| Crystal | Symmetry | Method | Wavenumber of the highest-lying longitudinal polar phonon [cm-1] |
|---|---|---|---|
| Mg2CdS3 | Cc | ML-DFT (r2SCAN) | 408 |
| Gd2PdO4 | Cmce | ML-r2SCAN and HSE06 | 646 |
| Ba4S3Se | Cmmm | ML-r2SCAN+rVV10 and r2SCAN | 246 |
| Ca5V3O13 | P-6 | ML-DFT (r2SCAN) | 959 |
| Be15Al4O21 | P31m | ML-DFT (r2SCAN) | 1097 |
| Rb6US6 | R-3 | ML-r2SCAN and r2SCAN+rVV10 | 322 |
| K4HgAs2 | R-3m | ML-r2SCAN and r2SCAN+rVV10 | 249 |
| Ca3BeUS6 | R-3c | ML-r2SCAN+rVV10 and HSE06 | 490 |
| NiSn(AsO4)2 | P2_1/m | ML-r2SCAN+U and HSE06 | 970 |
| LiGaSnSe4 | I-4 | ML-r2SCAN and r2SCAN+rVV10 | 351 |
| ZnIn2TeS3 | P1 | ML-r2SCAN and r2SCAN+rVV10 | 339 |
| Ta4Cu2Sb4O21 | Fd-3m | ML-DFT (r2SCAN) | 872 |
| Ba2UO5 | I4mm | ML-DFT (r2SCAN) | 743 |
| As4P2Pt9S24 | P-1 | ML-r2SCAN+rVV10 and r2SCAN | 589 |
| AsPF8 | P2_1/m | ML-r2SCAN+rVV10 and r2SCAN | 1010 |
| Nd6MoO12 | R-3 | ML-DFT (r2SCAN) | 687 |
| MnIn2SnO6 | P6_3/mmc | ML-r2SCAN+U and HSE06 | 666 |
| AcVSbH3O7 | P-1 | ML-r2SCAN+U and HSE06 | 3633 |
| Sc3In6Sb2AsSe9 | Cm | ML-r2SCAN and r2SCAN+rVV10 | 283 |
| CaYAgTe2O | Cmcm | ML-DFT (r2SCAN) | 445 |
| C2H9GaN2 | Cc | ML-r2SCAN+rVV10 and r2SCAN | 3257 |
| CrWMoO6 | Pc | ML-r2SCAN+U and HSE06 | 810 |
| PtSb2S4 | Pc | ML-r2SCAN+rVV10 and r2SCAN | 362 |
| SrAu2O4 | I4_1/a | ML-DFT (r2SCAN) | 650 |
| Zn4Cd6Ga5Ag5Te20 | I-42m | ML-r2SCAN and r2SCAN+rVV10 | 220 |
| AuSmAgS3 | C2/c | ML-DFT (r2SCAN) | 335 |
| Ca2BiSbO6 | R-3 | ML-DFT (r2SCAN) | 677 |
| AgTcO4 | I41/a | ML-DFT (r2SCAN) | 922 |
| HgBr2 | P4_2/nmc | ML-r2SCAN and r2SCAN+rVV10 | 178 |
| Na6TeO6 | R-3 | ML-DFT (r2SCAN) | 651 |
| Y3BiS6 | R-3 | ML-r2SCAN and r2SCAN+rVV10 | 345 |
| SbS2F | Cc | ML-DFT (r2SCAN) | 536 |